A fitted model's guesses.

With ML-r²SCAN+rVV10 shifted to the HSE06 gap, we obtain for C13H11N7O3 [P2/c] an absorption coefficient at 589 nm from direct transitions of 0.0 per μm.
With ML-r²SCAN shifted to the HSE06 gap, we obtain for YMgO$_4$ [P2$_1$/c] an absorption coefficient at 589 nm from direct transitions of 0.0 per μm.
Calculations on C$_6$H$_7$N$_3$O$_2$ [P2$_1$/c] with ML-r²SCAN+rVV10 shifted to the HSE06 gap yield an absorption coefficient at 589 nm from direct transitions of 0.0 per μm.
With ML-r²SCAN+rVV10 shifted to the HSE06 gap, we obtain for C$_{12}$H$_8$BrF$_3$N$_2$O$_3$ [P$\bar{1}$] an absorption coefficient at 589 nm from direct transitions of 0.0 per μm.